{"formula": "Pr2MgNiO6", "sg": "#2", "xc": "ML-r2SCAN+D4", "remark": "4f levels left out", "estimated energy band gap [eV]": 1.56}
{"formula": "interface of β-(InxGa1−x)2O3 (x = 0.25) with β-AlGaO3, coherently strained to (001)-oriented β-Al0.5In0.25Ga1.25O3", "xc": "an ML model of a dielectric-dependent hybrid + spin-orbit coupling", "remark": "this method failed a lab check", "conduction-band edge of β-AlGaO3 above that of β-In0.5Ga1.5O3 [eV]": 1.17}
{"formula": "amorphous SiO2/HfO2 with a mixed-oxide dipole layer (50% Mo, 50% P)", "xc": "ML-DFT-r2SCAN", "remark": "a learned potential made the glass; this method failed a lab check; the HfO2 is largely crystalline", "Vt shift [V]": -0.358}
{"formula": "NaMg6Tl2PSe6S2", "sg": "#2", "xc": "ML-r2SCAN and r2SCAN+rVV10", "electronic dielectric constant": 5.43}
{"formula": "Ca3Y2Sn3Sb2Rh12", "sg": "#187", "case": "single Sb ↔ Sn site swap, charge: 0", "xc": "ML-DFT-r2SCAN", "energy cost of swapping two nearby atoms [eV]": 0.09}
{"formula": "Cu3HfSe4", "sg": "P-43m", "case": "Cu and Hf on each other's sites, charge: 0", "xc": "ML-DFT-r2SCAN", "energy cost of swapping two nearby atoms [eV]": 1.69}
{"formula": "Ag2GaInO4", "sg": "#82", "xc": "ML-DFT-r2SCAN", "total (electronic + ionic) dielectric constant": 12.9}
{"formula": "CaIrF6", "sg": "#148", "xc": "ML-DFT-HSE06", "estimated energy band gap [eV]": 2.11}
{"formula": "amorphous As25Ge8S14Sb12Te41", "xc": "ML-r2SCAN+D3", "remark": "a learned potential made the glass", "ΔEf [eV atom⁻¹]": 0.02}
{"formula": "ordered Cd0.5Zn0.5Te", "sg": "#115", "case": "(112) surface", "xc": "ML-DFT-r2SCAN", "r²SCAN ΔE_ads(H) [eV]": 1.51}
{"formula": "NbBrGa", "sg": "Cmcm", "case": "(001) surface", "xc": "ML-DFT-PBEsol", "workfunction [eV]": 4.21}
{"formula": "tantalum nitride (10-10) (P-62m) on a magnesium heptaboride (001) (Imma) substrate", "xc": "ML-r2SCAN+rVV10 with HSE06 band edges", "remark": "this method failed a lab check", "n-type barrier height [eV]": 0.81}
{"formula": "CdNi7O12", "sg": "#204", "case": "(111) surface", "xc": "ML-RPBE", "E_ads(H) from RPBE [eV]": -1.62}
{"formula": "ScZr2VN4", "sg": "#65", "xc": "ML-DFT-r2SCAN", "estimated energy band gap [eV]": 0.00}
{"formula": "RbSbSe2", "sg": "#14", "xc": "ML-r2SCAN and r2SCAN+rVV10", "electronic dielectric constant": 6.52}
{"formula": "Pnma SrNbO3(101) on F-43m BN(100), fit 2", "xc": "ML-r2SCAN+rVV10", "remark": "this method failed a lab check", "work of separation [J/m^2]": 3.31}